Surrogate-model predictions

| compound | space group | case | method | result |
|---|---|---|---|---|
| baddeleyite-type HfO2 | - | I on O's site next to Sr on Hf's site | ML-HSE06 | binding energy (positive if they attract) (I_O(+1) + Sr_Hf(0) → I_O–Sr_Hf(+1)) 2.3 eV |
| fluorite CeO2 | - | Ti_Ce-Zr_Ce pair | ML-HSE06 | fixed-charge binding energy (q = +1) 0.4 eV |
| zinc-blende GaP | F-43m | Sn at a site normally held by Ga adjacent to Se on the P sublattice | surrogate HSE06 | E_B (neutral) 0.06 eV |
| α-Al2O3 | - | vacancy on the O sublattice adjacent to the Ni_i defect | ML-HSE06 | binding energy (positive if they attract) (Fermi level at the conduction band's bottom) 2.43 eV |
| silicon | - | P occupying one Si site and one Ga atom in place of a host Si atom side by side | ML-predicted HSE06 | binding energy (positive if they attract) (Ga_Si(-1) + P_Si(+1) → Ga_Si–P_Si(0)) 0.78 eV |
| β-Ga2O3 | C2/m | Sn on the Ga sublattice paired with the Nb-on-Ga substitution at nearest-neighbour distance | estimated HSE06 | binding energy (Fermi level at mid-gap) -0.66 eV |
| HfZrO4 | Pc | Y_Zr substitutional defect paired with one Ge atom in place of a host Zr atom at nearest-neighbour distance, an ordered alloy | ML-predicted HSE06 | neutral complex dissociation energy 0.48 eV |
| quartz-type GeO2 | - | Se_O-Y_Ge pair | surrogate HSE06 | Fermi-level-dependent binding energy at mid-gap 0.5 eV |
| rhombohedral perovskite LaAlO3 | - | first-neighbour pair formed by Mg occupying one Al site and Ni on the La sublattice | surrogate HSE06 | neutral binding energy 0.9 eV |
| rutile TiO2 | P42/mnm | copper interstitial beside a chlorine atom occupying an oxygen site | surrogate HSE06 | binding energy with pair and constituents neutral 0.11 eV |
| Si2N2O | Cmc21 | first-neighbour pair formed by Te substituting for O and an interstitial C atom | ML-estimated HSE06 | complex binding energy for total charge -2 0.98 eV |
| zinc-blende SiGe | F-43m | N on Si's site next to interstitial Cu, an ordered alloy | ML-predicted HSE06 | pair binding energy for a Fermi level at the valence band's top 0.14 eV |
| zinc-blende InP | - | La_In substitution next to magnesium replacing an indium atom | ML-HSE06 | binding energy (positive if they attract) (La_In(0) + Mg_In(-1) → La_In–Mg_In(-1)) 0.03 eV |
| periclase (MgO) | - | single In atom replacing Mg with Na substituting for Mg as its nearest neighbour | estimated HSE06 | energy gain upon In_Mg(+1) + Na_Mg(-1) → In_Mg–Na_Mg(0) 0.38 eV |
| α-quartz SiO2 | - | V_Si-Cu_i complex | ML-estimated HSE06 | binding energy (positive if they attract) (v_Si(-1) + Cu_i(+1) → v_Si–Cu_i(0)) 4.48 eV |
| c-BN | - | As_N-B_N complex | ML-estimated HSE06 | reaction energy gain for As_N(+1) + B_N(0) → As_N–B_N(+1) 1.77 eV |